Neural-network predictions for real and hypothetical materials (not calculations):

ML-HSE06 hybrid DFT predicts that tetragonal SbCrTaO6 in P4_2nm, no. 102 has an estimated energy gap of 2.26 eV. ML-HSE06 hybrid DFT gives orthorhombic V2CeO5 in Pbam, no. 55 an estimated energy gap of 1.48 eV. ML-HSE06 hybrid DFT predicts that rhombohedral AlS2H in R3m, no. 160 has an estimated energy gap of 3.69 eV. ML-HSE06 hybrid DFT predicts that cubic PdCa3N in Pm-3m, no. 221 has an estimated energy gap of 0.00 eV. ML-HSE06 hybrid DFT gives orthorhombic Th2K2Se5 in Cmcm, no. 63 an estimated energy gap of 2.46 eV. ML-GW (G0W0@r2SCAN) predicts that tetragonal ZrSnCd2P4 in I-4, no. 82 has an estimated energy gap of 1.78 eV. ML-HSE06 hybrid DFT gives PbMg2F8 in I-42m an estimated energy gap of 4.69 eV. ML-HSE06 hybrid DFT predicts that rhombohedral Li3OF in R-3c, no. 167 has an estimated energy gap of 6.58 eV.